{"formula": "SrZr4(PO4)6", "sg": "P21", "case": "at 300 K", "xc": "ML-r2SCAN", "κ_L [W/(m·K)]": 0.88}
{"formula": "GaLaTeS₆", "sg": "P312, no. 149", "case": "300 K", "xc": "ML-r2SCAN+U", "κ_L [W/(m·K)]": 1.96}
{"formula": "V₂NiCeO₈", "sg": "P3̄m1, no. 164", "case": "300 K", "xc": "ML-r2SCAN+U", "κ_L [W/(m·K)]": 3.7}
{"formula": "Sr3As2S6", "sg": "P21/c", "case": "at 300 K", "xc": "ML-r2SCAN", "κ_L [W/(m·K)]": 1.08}
{"formula": "Co₄SiSe₇S", "sg": "F4̄3m, no. 216", "case": "300 K", "xc": "ML-r2SCAN", "κ_L [W/(m·K)]": 10.8}
{"formula": "Li7TaN4", "sg": "P4/n", "case": "at 300 K", "xc": "ML-r2SCAN", "κ_L [W/(m·K)]": 4.2}
{"formula": "AgPt2S4", "sg": "P2/m", "case": "at 300 K", "xc": "ML-r2SCAN", "κ_L [W/(m·K)]": 4.9}
{"formula": "NbGa₃Sr₃Ge₂O₁₄", "sg": "P321, no. 150", "case": "300 K", "xc": "ML-r2SCAN", "κ_L [W/(m·K)]": 1.78}
{"formula": "MnTlCs₂F₆", "sg": "C2/m, no. 12", "case": "300 K", "xc": "ML-r2SCAN+U", "κ_L [W/(m·K)]": 0.57}
{"formula": "AlZnON", "sg": "P1̄, no. 2", "case": "300 K", "xc": "ML-r2SCAN", "κ_L [W/(m·K)]": 17.6}
{"formula": "Sr₃Li₄Si₂N₆", "sg": "C2/m, no. 12", "case": "300 K", "xc": "ML-r2SCAN", "κ_L [W/(m·K)]": 3.11}
{"formula": "InMg₂NaS₄", "sg": "Pmn2₁, no. 31", "case": "300 K", "xc": "ML-r2SCAN", "κ_L [W/(m·K)]": 5.0}
{"formula": "MgAgF₄", "sg": "P2₁/c, no. 14", "case": "300 K", "xc": "ML-r2SCAN", "κ_L [W/(m·K)]": 4.5}
{"formula": "BiO2", "sg": "C2/m", "case": "at 300 K", "xc": "ML-r2SCAN", "κ_L [W/(m·K)]": 4.6}
{"formula": "ordered NaMg₀.₅Zn₀.₅P", "sg": "I4̄m2, no. 119", "case": "300 K", "xc": "ML-r2SCAN", "κ_L [W/(m·K)]": 2.17}
{"formula": "MgSb₂Se₄", "sg": "C2/m, no. 12", "case": "300 K", "xc": "ML-r2SCAN+rVV10", "κ_L [W/(m·K)]": 2.13}